Cu(001)/La2SiO5(−101) (X1 oxyorthosilicate type) interface | ML-r²SCAN+rVV10 with HSE06 band edges | electron barrier 2.63 eV
Sb(0001)/MgTiO3(10−14) (ilmenite type) interface | ML-r²SCAN+rVV10 with HSE06 band edges | electron barrier 1.38 eV
Ir(111)/CaO(001) (rock salt type) interface | ML-r²SCAN+rVV10 with HSE06 band edges | electron barrier 3.26 eV
Ta(110) on YPO4(100) (zircon structure) | ML-r²SCAN+rVV10 with HSE06 band edges | electron barrier 3.20 eV
Bi(0001) on Hf-ended SrHfO3(010) (orthorhombic perovskite structure) | ML-r²SCAN+rVV10 with HSE06 band edges | electron barrier 3.12 eV
In(101) on Zr-ended SrZrO3(010) (orthorhombic perovskite structure) | ML-r²SCAN+rVV10 with HSE06 band edges | electron barrier 1.58 eV
RuAl(110)/LiCl(110) (rock salt type) interface | ML-r²SCAN+rVV10 with HSE06 band edges | electron barrier 3.60 eV
Ga(010)/CdF2(111) (fluorite type) interface | ML-r²SCAN+rVV10 with HSE06 band edges | electron barrier 0.26 eV
RuAl(110)/Nb2O5(110) (B-type pentoxide type) interface | ML-r²SCAN+rVV10 with HSE06 band edges | electron barrier 0.85 eV
Os(0001)/Si2N2O(110) (sinoite type) interface | ML-r²SCAN+rVV10 with HSE06 band edges | electron barrier 4.31 eV
Ta(110) on BeAl2O4(101) (olivine structure) | ML-r²SCAN+rVV10 with HSE06 band edges | electron barrier 3.99 eV
Ag(001)/LiTaO3(11−20) (lithium niobate type) interface | ML-r²SCAN+rVV10 with HSE06 band edges | electron barrier 1.14 eV
Tl(0001)/YAlO3(010) (orthorhombic perovskite type) interface | ML-r²SCAN+rVV10 with HSE06 band edges | electron barrier 3.67 eV
Tl(0001)/LiCl(110) (rock salt type) interface | ML-r²SCAN+rVV10 with HSE06 band edges | electron barrier 3.47 eV
Cd(0001)/PbF2(110) (fluorite type) interface | ML-r²SCAN+rVV10 with HSE06 band edges | electron barrier 2.05 eV
Mg(0001) on HfGeO4(001) (scheelite structure) | ML-r²SCAN+rVV10 with HSE06 band edges | electron barrier 1.37 eV
Cd(0001)/SrO(110) (rock salt type) interface | ML-r²SCAN+rVV10 with HSE06 band edges | electron barrier 1.53 eV
Ba(110)/LaInO3(001) (orthorhombic perovskite type) interface | ML-r²SCAN+rVV10 with HSE06 band edges | electron barrier 0.72 eV
Ni(111)/La2SiO5(−101) (X1 oxyorthosilicate type) interface | ML-r²SCAN+rVV10 with HSE06 band edges | electron barrier 2.85 eV
Pd(001)/V2O5(001) (shcherbinaite type) interface | ML-r²SCAN+rVV10 with HSE06 band edges | electron barrier 0.54 eV
Bi(0001)/LaAlO3(10−10) (rhombohedral perovskite type) interface | ML-r²SCAN+rVV10 with HSE06 band edges | electron barrier 2.05 eV
In(101)/YOF(0001) (rhombohedral oxyfluoride type) interface | ML-r²SCAN+rVV10 with HSE06 band edges | electron barrier 2.67 eV
W(110)/Ga2O3(010) (β-gallia structure) interface | ML-r²SCAN+rVV10 with HSE06 band edges | electron barrier 0.57 eV
NiAl(110) on TiO2(001) (brookite structure) | ML-r²SCAN+rVV10 with HSE06 band edges | electron barrier 0.42 eV
Ni(001)/MgGa2O4(001) (spinel type) interface | ML-r²SCAN+rVV10 with HSE06 band edges | electron barrier 1.57 eV
W(110)/BaF2(110) (fluorite type) interface | ML-r²SCAN+rVV10 with HSE06 band edges | electron barrier 2.89 eV
Ga(010) on BaF2(111) (fluorite structure) | ML-r²SCAN+rVV10 with HSE06 band edges | electron barrier 3.25 eV
Pd(001)/HfO2(111) (baddeleyite structure) interface | ML-r²SCAN+rVV10 with HSE06 band edges | electron barrier 2.40 eV
Sb(0001)/MoO3(100) (molybdite type) interface | ML-r²SCAN+rVV10 with HSE06 band edges | electron barrier 0.42 eV
Fe(110)/CaMoO4(112) (scheelite type) interface | ML-r²SCAN+rVV10 with HSE06 band edges | electron barrier 0.64 eV
Al(111)/PbF2(111) (fluorite type) interface | ML-r²SCAN+rVV10 with HSE06 band edges | electron barrier 1.66 eV
Pt(111)/LaAlO3(10−10) (rhombohedral perovskite type) interface | ML-r²SCAN+rVV10 with HSE06 band edges | electron barrier 2.81 eV